Estimates from a network trained on simulations for known or invented materials (not first-principles results)

With ML-r2SCAN meta-GGA, we obtain for the (100) surface of Mg3Ru2O7 [Cmc21] (from the bulk band edges) a VBM depth below vacuum of 4.03 eV.
Calculations on a (0 0 1)-oriented surface of lanthanum cobaltite (LaCoO3) [Pnma] (from the bulk band edges) with ML-r2SCAN meta-GGA yield a VBM depth below vacuum of 5.61 eV.
Calculations on a (0 1 0)-oriented surface of aluminum selenide (Al2Se3) [Cc] (from the bulk band edges) with ML-r2SCAN+rVV10 yield a VBM depth below vacuum of 5.98 eV.
Calculations on the (010) surface of Ba2LaGaTe5 [Cmc21] (from the bulk band edges) with ML-HSE06 hybrid DFT yield a VBM depth below vacuum of 5.75 eV.
Calculations on a (01-12)-oriented surface of silver ferrite (AgFeO2) [R-3m] (from the bulk band edges) with ML-HSE06 hybrid DFT yield a VBM depth below vacuum of 6.10 eV.
With ML-HSE06 hybrid DFT, we obtain for a (1 0 1)-oriented surface of ordered Cu2Si0.5Ge0.5O4 [I4_1/amd] (from the bulk band edges) a VBM depth below vacuum of 7.43 eV.
Calculations on the (1110) surface of Cd2HgZn2Se5 [I-4m2] (from the bulk band edges) with ML-r2SCAN+rVV10 yield a VBM depth below vacuum of 5.72 eV.
With ML-HSE06 hybrid DFT, we obtain for a (3 1 -1)-oriented surface of C7H8O5 [C2/c] (from the bulk band edges) a VBM depth below vacuum of 6.94 eV.
Calculations on a (0 0 1)-oriented surface of O4 Pr1 Sb1 [I4_1/a] (from the bulk band edges) with ML-HSE06 hybrid DFT (remark: 4f levels left out) yield a VBM depth below vacuum of 8.18 eV.
With ML-HSE06 hybrid DFT, we obtain for a (0 1 1)-oriented surface of Au1 Ba1 La1 S1 Te2 [Cmcm] (from the bulk band edges) a VBM depth below vacuum of 5.49 eV.
With ML-r2SCAN+rVV10, we obtain for a (3 0 -1)-oriented surface of Br3 Ca2 O2 [C2/m] (from the bulk band edges) a VBM depth below vacuum of 6.64 eV.
Calculations on a (0 0 1)-oriented surface of ordered MgGeAs0.5Sb1.5 [C2] (from the bulk band edges) with ML-HSE06 hybrid DFT yield a VBM depth below vacuum of 4.54 eV.
Calculations on a (1 0 0)-oriented surface of ordered Cs2Te0.8Se0.2 [I4/m] (from the bulk band edges) with ML-HSE06 hybrid DFT yield a VBM depth below vacuum of 3.22 eV.
Calculations on the (100) surface of La2Se3 [Pnma] (from the bulk band edges) with ML-r2SCAN+rVV10 yield a VBM depth below vacuum of 5.75 eV.
With ML-r2SCAN meta-GGA, we obtain for a (0 0 1)-oriented surface of B2 F8 Pb1 [C2/m] (from the bulk band edges) a VBM depth below vacuum of 9.55 eV.
With ML-HSE06 hybrid DFT, we obtain for a (0 0 1)-oriented surface of As1 Au1 S3 [Pnma] (from the bulk band edges) a VBM depth below vacuum of 5.84 eV.